Estimates from a network trained on simulations for materials that may not exist (not calculations)

ML-r2SCAN meta-GGA run on Ti2HfNa3Rb3K6O12 in P2_1/c finished: energy difference between the first and second conduction bands = 0.67 eV
ML-r²SCAN+rVV10 run on PbCPNa6I3 in Pm finished: energy difference between the first and second conduction bands = 0.35 eV
ML-r²SCAN+rVV10 run on HgNaBr3 in Pnma finished: energy difference between the first and second conduction bands = 0.25 eV
ML-r2SCAN meta-GGA run on Nb2Ba4SO12 in R3m finished: energy difference between the first and second conduction bands = 0.08 eV
ML-r2SCAN meta-GGA run on Ca2BN2F in Pnma finished: energy difference between the first and second conduction bands = 0.22 eV
ML-r2SCAN meta-GGA run on PtV2O6 in Pnnm finished: energy difference between the first and second conduction bands = 0.03 eV
ML-r²SCAN+rVV10 run on CH6N5NaO3 in C2/c finished: energy difference between the first and second conduction bands = 0.00 eV
ML-r²SCAN+rVV10 run on SrPb2B2O6 in P-3 finished: energy difference between the first and second conduction bands = 1.02 eV